Surrogate-model predictions

Calculations on a film of KBr(100) on CrSi2(10-10) with ML-r2SCAN+rVV10 yield an interface separation energy of 0.67 J/m².
Calculations on a film of Ta3S2(010) on AlB2-type YSi2(10-11) with ML-r2SCAN+rVV10 yield an interface separation energy of 0.57 J/m².
Calculations on Ta(110) on TaN(110) (rock salt structure) with ML-r2SCAN+rVV10 (remark: this method has passed no lab check, and failed one on pairs that react) yield a work of interfacial separation per unit area of 4.33 J/m².
With ML-r2SCAN+rVV10, we obtain for a film of TaB2(10-11) on Ni3P(100) an interface separation energy of 3.28 J/m².
With ML-r2SCAN+rVV10, we obtain for a film of Ra(110) on CoSi2(111) an interface separation energy of 1.75 J/m².
Calculations on a film of Ag(111) on NbN(001) with ML-r2SCAN+rVV10 (remark: this method has passed no lab check, and failed one on pairs that react) yield a work of interfacial separation per unit area of 1.63 J/m².
Calculations on a film of W2C(010) on TeO3(01-12) with ML-r2SCAN+rVV10 (remark: this method failed a lab check: work of separation) yield an interface separation energy of 6.6 J/m².
Calculations on a film of V5Si3(101) on GaF3(01-12) with ML-r2SCAN+rVV10 (remark: this method failed a lab check: work of separation) yield an interface separation energy of 1.62 J/m².
With ML-r2SCAN+rVV10, we obtain for a film of Co2MnSi(110) on Ru5Si3(110) an interface separation energy of 4.45 J/m².
Calculations on P63/mmc Er(10-11) on R-3m RbHoSe2(10-11) with ML-r2SCAN+rVV10 (remark: this method failed a lab check: work of separation) yield an interface separation energy of 1.27 J/m².
With ML-r2SCAN+rVV10, we obtain for a film of TiAl(101) on TiSi(210) an interface separation energy of 3.07 J/m².
With ML-r2SCAN+rVV10, we obtain for a film of Ti5Te4(110) on SrAg5(10-10) an interface separation energy of 1.02 J/m².
With ML-r2SCAN+rVV10, we obtain for a film of Ir(111) on MgWO4(−111) (remark: this method failed a lab check: a work of adhesion's change between two substrates) a work of interfacial separation per unit area of 1.08 J/m².
Calculations on a film of AgGaS2(101) on Sr2Nb2O7(010) with ML-r2SCAN+rVV10 yield an interface separation energy of 0.47 J/m².
Calculations on Cmcm Pd3S(001) on R-3c Al2O3(01-12) with ML-r2SCAN+rVV10 (remark: this method failed a lab check: work of separation) yield an interface separation energy of 1.23 J/m².
Calculations on a film of TiW(111) [bcc (111)] on In(110) with ML-r2SCAN+rVV10 yield an interface separation energy of 2.89 J/m².